a film of Ru2B3 on BP(001) was studied in ML-DFT (r2SCAN), where its interfacial energy equals 1.6 J/m².